Estimates, from a fitted model

# ML-estimated Young modulus [GPa]; ML-estimated melting point T_m [K]; ML-estimated coefficient of linear thermal expansion [10⁻⁶ K⁻¹]; ML-estimated Debye temperature [K]; ML-estimated enthalpy of formation [eV/atom]
NdSiGe2: 104 1273 14 310 -0.55
TiC0.9408N0.0392: 470 3233 8 940 -0.98
Ti3GeO2: 215 1971 11 510 -2.04
YNi4.6In0.4: 174 1565 12 370 -0.34
Ti2AlFe: 168 1537 11 470 -0.35
orthorhombic Y0.97Ca0.03CrO3 [Pnma]: 259 2670 9 610 -3.21
YPt4.75Ni0.25: 231 2104 9 280 -0.58
La0.2Ho2.8NbO7: 195 2336 9 430 -3.65
SmTe3V: 66 1472 14 200 -1.06
Sr0.94Ca0.06O: 142 2538 14 430 -3.08
AlV2: 210 1783 9 540 -0.19
Fe0.63Ni0.32Mn0.02Co0.03: 167 1511 11 410 -0.04
Sc2Ru3Rh2: 206 1828 9 350 -0.47
Ba2FeOsO6: 178 1838 10 390 -2.27
HfCoBi: 178 1724 9 280 -0.44
Ti0.8Zr0.2B2: 555 3328 6.8 1100 -1.07
hexagonal Ta0.33Fe0.225Ni0.225Al0.22 [P6_3/mmc]: 255 1741 9 370 -0.34
Sr6SnO8: 141 2220 12 410 -2.90
ZnTiZr2Sb2: 159 1787 11 330 -0.74
Mn2Se7: 56 905 18 220 -0.43
GeCuSb: 85 755 12 250 -0.01
ZrTeAs: 139 1684 11 320 -1.00
Pt3.9Rh2.1: 256 2034 9 320 0.01
SeO: 27.5 496 32 190 -0.55